Estimated by a model fitted to DFT

Compound; Space group; System; Functional; Remark; Result
zinc-blende GaP; -; nearest-neighbour pair of C on the Ga sublattice and Se at a site normally held by P; estimated HSE06; -; complex binding energy, C_Ga(-1) + Se_P(+1) → C_Ga–Se_P(0) 1.31 eV
β-Ga2O3; C2/m; Cu in place of one Ga atom next to interstitial Be; ML-predicted HSE06; -; energy released by the reaction Cu_Ga(-1) + Be_i(+2) → Cu_Ga–Be_i(+1) 1.59 eV
silicon; -; complex of one Pd atom in place of a host Si atom and the Ni interstitial at nearest-neighbour separation; ML-predicted HSE06; shallow levels aren't counted; distance of the +1/0 level below the conduction band 0.87 eV
C; -; Ni on interstitial sites, q = +2, diamond-cubic; estimated HSE06; -; migration barrier 1.13 eV
HfZrO4; Pc; N occupying one O site with a single O interstitial as its nearest neighbour, an ordered alloy; ML-HSE06; -; binding energy of the complex formed via N_O(+3) + O_i(0) → N_O–O_i(+3) 2.44 eV
MgO; Fm-3m; Cl_O substitutional defect with the Na-on-Mg substitution as its nearest neighbour; ML-estimated HSE06; shallow levels aren't counted; thermodynamic charge transition level (+1/0) from the valence band 0.07 eV
rutile GeO2; P42/mnm; extra H atom between lattice sites in the first coordination shell of a single H interstitial; ML-estimated HSE06; shallow levels aren't counted; energy of the +2/0 transition below the conduction band bottom 0.22 eV
h-BN; -; P occupying one N site directly beside C occupying one N site; ML-HSE06; -; binding energy (positive if they attract) (C_N(-1) + P_N(0) → C_N–P_N(-1)) 0.13 eV
monoclinic HfO2; -; vacant oxygen site next to interstitial copper; estimated HSE06; -; neutral complex dissociation energy 1.71 eV
Si3N4; -; Fe(i)^+3, β-phase; estimated HSE06; -; kinetic barrier to long-range diffusion 0.38 eV
rutile TiO2; P42/mnm; complex of substitutional Zn on the Ti sublattice and a Ti interstitial; ML-estimated HSE06; shallow levels aren't counted; +2/+1 ionization level above the VBM 2.85 eV
InP; F-43m; mobile interstitial W, q = +3, zinc-blende; ML-r2SCAN; -; energy barrier for diffusion (excluding formation) 1.57 eV
wurtzite GaN; -; Sn-on-Ga substitution in the first coordination shell of P at a site normally held by Ga; surrogate HSE06; shallow levels aren't counted; ε(+3/+1) − E_V 2.35 eV
hexagonal La2O3; -; first-neighbour pair formed by Sr substituting for La and interstitial Mn; ML-predicted HSE06; shallow levels aren't counted; ε(+1/0) − E_V 2.91 eV
alpha-quartz SiO2; P3221; P on Si's site next to Se on O's site; surrogate HSE06; -; Fermi-level-dependent binding energy at mid-gap 0.36 eV
zinc-blende ZnSe; -; interstitial Hf in the +2 charge state; ML-predicted r2SCAN; -; kinetic barrier to long-range diffusion 1.26 eV